# A fitted model's guesses for known or invented materials

ML-HSE06 + spin-orbit coupling run on InP0.875Sb0.125–In0.125Al0.5625Ga0.3125As0.375Sb0.625 heterointerface on In0.875Al0.125As(001) (remark: this method failed a lab check) finished: valence band discontinuity ΔE_v (positive if higher in the first layer) = -0.33 eV
ML-r2SCAN+rVV10 run on Ca2ZnF6 [P-31m] finished: effective mass of holes = 5.7 m0
ML-r2SCAN+rVV10 with HSE06 band edges run on Mg(0001) deposited on 6H SiC(10-10) (remark: this method failed a lab check) finished: n-type Schottky barrier = 1.55 eV
ML-r2SCAN+U run on CoV(PO4)2 [P21/m, monoclinic] finished: K_0 = 61 GPa
ML-r2SCAN meta-GGA run on body-centered cubic Ta, isolated Te impurity finished: solution enthalpy referenced to the pure solute element = 0.18 eV
ML-r2SCAN+rVV10 run on amorphous As42Ge17P10Se31 (remark: a learned potential made the glass) finished: energy of formation ΔE_f = 0.01 eV/atom
ML-r2SCAN+rVV10 run on PdTe2/monolayer HfS2 contact finished: unrelaxed work of adhesion = 0.24 J m-2
ML-r2SCAN+rVV10 run on Ge3Y8Bi5As24 [Cm, monoclinic] finished: heat of formation = -0.66 eV/atom